Surrogate-model predictions

## tetragonal SrTiO3 [I4/mcm], P on Ti's site next to Zn on Sr's site
ML-estimated HSE06 results
remark: shallow levels aren't counted
transition level above valence band (+1/-1): 3.28 eV